Output of a DFT surrogate for real and hypothetical materials (not simulated directly):

CuCdAlS3 (space group Cm), In on Cd's site
functional: ML-HSE06 hybrid DFT
remark: further charges may be stable
transition level above valence band (+1/0): 1.70 eV

LaGa4GeRu6 (space group R-3), (0001) surface
functional: ML-r2SCAN meta-GGA
work function: 3.52 eV

Co5Si3(111) surface (space group I4/mcm)
functional: ML-GGA-PBEsol
work function: 4.85 eV

Rh/β-Ga2O3(100) Schottky contact
functional: ML-r2SCAN meta-GGA
interface energy: 2.51 J/m²

tetragonal CdZnTe2(100) [zincblende (110)]/hexagonal AlN(10-10) heterojunction
functional: ML-r2SCAN+rVV10 with HSE06 band edges
valence offset (film less substrate): 1.93 eV

SrZrO3 (strontium zirconium oxide) (space group Cm), vacant Sr site, at the chemical potential limit most favorable to the defect
functional: ML-r2SCAN with HSE06 band edges
remark: further charges may be stable
formation energy with Fermi level in mid gap: 0.39 eV

Zr-Ta-O glass (cation ratio Zr:Ta = 87:13)
functional: ML-r2SCAN with HSE06's shift
remark: a learned potential made the glass; this method failed a lab check
predicted Tauc gap: 4.93 eV

CsBa6Mn5Cu3O22 (space group P-1)
functional: ML-r2SCAN+rVV10
bulk modulus: 76 GPa

amorphous In46Sn41C13 oxide
functional: ML-r2SCAN+rVV10
remark: a learned potential made the glass
formation energy: -1.82 eV/atom

Rb3CeSc3Se8 (space group R-3m)
functional: ML-HSE06 hybrid DFT
predicted band gap: 1.86 eV

Li4Cu4SnS8(001) surface (space group P-4m2)
functional: ML-RPBE
adsorption energy of OOH by RPBE: 4.29 eV

I41md NbP(001) on P63/mmc GaS(0001)
functional: ML-r2SCAN+rVV10
remark: this method failed a lab check
work of separation: 1.73 J/m²

InCoO3(11-20) surface (space group P6_3/mmc)
functional: an ML model of the study of adsorption in HSE06 (starting from r2SCAN's structures)
adsorption energy of F by HSE06: 0.45 eV

NaFeBr4 (space group Pnma), (011) surface, from the bulk band edges
functional: ML-r2SCAN+rVV10
ionization energy: 7.30 eV

Te-Sb-S glass (34 at.% Sb and 11 at.% S, balance Te)
functional: ML-r2SCAN+D3
remark: a learned potential made the glass
formation energy: -0.03 eV/atom

GaN–In0.1875Al0.375Ga0.4375N heterointerface, pseudomorphic on AlN(0001)
functional: ML-HSE06+SOC
remark: this method failed a lab check
hole barrier from the first layer into the second: 0.01 eV

CsPaAs2 (space group R-3m), H interstitial, at the chemical potential limit most favorable to the defect
functional: ML-r2SCAN+rVV10 with HSE06 band edges
remark: further charges may be stable
formation energy with Fermi level in mid gap: 1.14 eV

Sr6Bi2Te3 (space group C2/m)
functional: ML-r2SCAN and r2SCAN+rVV10
static dielectric constant: 12.9

Ti2MnAu (space group P4/mmm)
functional: ML-r2SCAN meta-GGA
plasma frequency: 4.22 eV

C3H10ClO3B (space group P2_1)
functional: ML-r2SCAN+rVV10
electron effective mass: 1.34 electron masses

MgSn4Ag(100) surface (space group F-43m)
functional: ML-RPBE
adsorption energy of H by RPBE: 0.33 eV

HfP2O6 (space group Pa-3)
functional: ML-r2SCAN meta-GGA
bulk modulus: 100 GPa

ordered Hf1.75Ti0.25Si3Ni2 (space group Cmcm)
functional: ML-r2SCAN meta-GGA
bulk modulus: 179 GPa

KBa3O2 (space group Cmcm)
functional: ML-r2SCAN meta-GGA
mean linear thermal expansion at 300 K: 21.3 ppm/K